Approximate values from a learned model.

When amorphous Zn37Sb33W30 oxide is calculated with ML-r²SCAN+rVV10 (remark: a learned potential made the glass), the density is 6.05 g/cm³. When non-crystalline GeTeSe (atomic ratio Ge:Te:Se = 41:32:27) is calculated with ML-r²SCAN+rVV10 (remark: a learned potential made the glass), the density is 5.03 g/cm³. When a-FeCoSiB (atomic ratio Fe:Co:Si:B = 55:14:14:17) is calculated with ML-r²SCAN (remark: a learned potential made the glass), the density is 7.05 g/cm³. We ran ML-r²SCAN+rVV10 on non-crystalline B–Si–Al–O–N (20.2 at.% B, 18.9 at.% Si, 2.9 at.% Al, 29 at.% O and 29 at.% N) (remark: a learned potential made the glass) and found that its density is 2.35 g/cm³. We ran ML-r²SCAN+rVV10 on amorphous Si48Mg28B24 oxynitride with 23% N (remark: a learned potential made the glass) and found that its density is 2.56 g/cm³. We ran ML-r²SCAN+rVV10 on amorphous Sn51Ge27In22 oxide (remark: a learned potential made the glass) and found that its density is 6.10 g/cm³. When amorphous Al88Ti12 oxynitride with 35% N is calculated with ML-r²SCAN+rVV10 (remark: a learned potential made the glass), the density is 3.24 g/cm³. We ran ML-r²SCAN+rVV10 on non-crystalline Hf–Ti–La–O (22.6 at.% Hf, 8.8 at.% Ti, 2.4 at.% La and 66.3 at.% O) (remark: a learned potential made the glass) and found that its density is 7.92 g/cm³.